Crystal & Symmetry & Functional & Resistivity at 300 K [μΩ cm] \\
\hline
CuNi$_{3}$Hf$_{3}$ & #63 & ML-DFT-r2SCAN & 45.2 \\